Surrogate-model predictions

[ML-estimated r2SCAN+rVV10] film of orthorhombic KO(010) on cubic antiperovskite Ca₃PN(100): work of separation = 0.8 J/m²
[ML-estimated r2SCAN+rVV10] film of orthorhombic Ca₃GeO(110) on 4H-CdBr₂(0001) [4H polytype]: work of separation = 0.6 J/m²